Surrogate-model predictions

compound, functional, remark, ideal work of separation [J m⁻²]
I4_1/amd Mo2N(101) on top of Pbcn W2C(010), surrogate r2SCAN+rVV10, -, 5.46
P-3m1 ZrTe2(0001) on top of Pm-3m LiTl(110), surrogate r2SCAN+rVV10, -, 0.76
P6/mmm TiB2(10-12) on P63/mmc MnBi(10-10), surrogate r2SCAN+rVV10, -, 2.21
I4/mcm Hf2Ge(101) on P63/mmc Mg(0001), surrogate r2SCAN+rVV10, -, 1.79
CuPd(110) on KCl(001) (rock salt structure), surrogate r2SCAN+rVV10, this method failed a lab check: a work of adhesion's change between two substrates, 0.54
I4/mmm Hf3Te2(001) on top of Pm-3m ZrRu(100), surrogate r2SCAN+rVV10, -, 1.76
Pm-3m CuAu3(100) on top of P6_3/mmc Hf(10-11), surrogate r2SCAN+rVV10, -, 4.28
P6_3/mmc Ti2AlC(0001) on top of Cmcm TaB(010), surrogate r2SCAN+rVV10, -, 5.36
Cmcm CaAg(010) on top of Pnma Fe3C(010), surrogate r2SCAN+rVV10, -, 2.28
P6_3/mmc CuS(0001) on top of P6/mmm BaAg5(0001), surrogate r2SCAN+rVV10, -, 1.76
R3m MoS2(0001) on top of R3c BiAlO3(11-20), surrogate r2SCAN+rVV10, -, 0.41
Im-3m Cr(100) on top of I-42d CuGaS2(110), surrogate r2SCAN+rVV10, this method failed a lab check: work of separation, 1.95
P4_2/mnm IrO2(110) on top of Pm-3m NiAl(110), surrogate r2SCAN+rVV10, -, 3
P4/mmm SrNb4O6(001) on top of P4_2/mnm MgSb2O6(100), surrogate r2SCAN+rVV10, this method failed a lab check: work of separation, 2.1
P63/mmc Mg(0001) on Fm-3m Na2Se(110), surrogate r2SCAN+rVV10, this method failed a lab check: work of separation, 0.47
I4/mcm Pt3Ge(112) on top of Pnma YScO3(001), surrogate r2SCAN+rVV10, this method failed a lab check: work of separation, 2
I4/mmm NbPd3(001) on top of P2_13 PdGa(100), surrogate r2SCAN+rVV10, -, 3.33
Pm-3m ScPt(110) on top of Fd-3m YNi2(110), surrogate r2SCAN+rVV10, -, 2.98
Pm-3m HoHg(110) on top of Pm-3m TlCl(110), surrogate r2SCAN+rVV10, this method failed a lab check: work of separation, 1.39
Cmcm CaTi2O4(001) on Pnma Mg2SiO4(100), surrogate r2SCAN+rVV10, this method failed a lab check: work of separation, 2.19
P-62m NaO(10-10) on top of Fm-3m HoN(100), surrogate r2SCAN+rVV10, -, 1.12
Fm-3m Pt(110) on top of P2_1/m Nb2Se3(10-1), surrogate r2SCAN+rVV10, -, 1.86
P4_2/mnm SnO2(110) on top of F-43m NdPdBi(110), surrogate r2SCAN+rVV10, -, 1.92
P6/mmm AlB2(10-11) on top of P4/nmm AgLaOS(102), surrogate r2SCAN+rVV10, this method failed a lab check: work of separation, 1.31
I4/mcm Mo5Si3(100) on top of Fm-3m ErSb(100), surrogate r2SCAN+rVV10, -, 2.29
RuAl(110) on MnP-structured NiSi(111), surrogate r2SCAN+rVV10, "this method has passed no lab check, and failed one on pairs that react", 4.23
Pnma Ir3Si4(100) on Pm-3m LaMg(100), surrogate r2SCAN+rVV10, -, 2.9
I4/mmm VNi3(101) on top of C2/c YNbO4(010), surrogate r2SCAN+rVV10, this method failed a lab check: work of separation, 1.81
Imma BaAg2(011) on top of Pmmn RuB2(100), surrogate r2SCAN+rVV10, -, 1.95
Cmcm Zr3AlN(021) on top of Fm-3m HoTe(100), surrogate r2SCAN+rVV10, -, 1.84
R-3 CaPdF6(01-12) on top of P3_121 GeO2(10-10), surrogate r2SCAN+rVV10, -, 1.59
I4/mmm TaNi2(112) on Pm-3m Pd3Sn(100), surrogate r2SCAN+rVV10, -, 4.54